Crystal; Symmetry; Case; Method; Remark; Result
CuTe on top of AlN(000-1); -; -; ML-r2SCAN with HSE06 band edges; this method failed a lab check; electron barrier 3.60 eV
amorphous AsSbTe (atomic ratio As:Sb:Te = 30:31:39); -; -; an ML model of a learned potential; -; density 5.79 g/cm³
Li4Ni3Ti3As2O16; No. 5; -; ML-r2SCAN+U; -; bulk modulus 131 GPa
yttrium gallium technetium germanide Y2Ga2Tc4Ge5; No. 107; (100) facet; an ML model of the study of adsorption in HSE06+D4 (starting from r2SCAN's structures); -; adsorption energy of S by HSE06+D4 -2.62 eV